formula  symmetry  system  method  remark  result
CdTe(110)/BaCl2(001) heterointerface  -  -  ML-r²SCAN+rVV10 with HSE06 band edges  -  valence offset (film less substrate) 2.30 eV
K3BeAl2Bi3O13  R-3  -  ML-r²SCAN  -  electron effective mass 0.58 electron masses
MoS2 monolayer with an a-Si0.8Mg0.2O1.8 overlayer  -  -  ML-r²SCAN with hybrid band edges  a learned potential made the glass; this method failed a lab check  electron barrier 2.91 eV
PbFe2O4  Ama2  -  ML-r²SCAN  -  mean lattice thermal conductivity with one isotope of each element at 300 K by the Boltzmann equation in r2SCAN 1.38 W/(m K)
film of Al(100) on ZnAl2O4(100)  -  -  ML-r²SCAN+rVV10 with HSE06 band edges  this method failed a lab check  electron barrier 1.87 eV
Hf2TiNi9  P4/mmm  -  ML-r²SCAN  -  bulk modulus 204 GPa
Sb5Te6  R-3m  -  ML-r²SCAN+rVV10  -  shear modulus 14.0 GPa
Ba4Mn3Ge2F21  P-1  at 300 K  ML-r²SCAN+U  -  isotopically pure lattice thermal conductivity 0.90 W/(m K)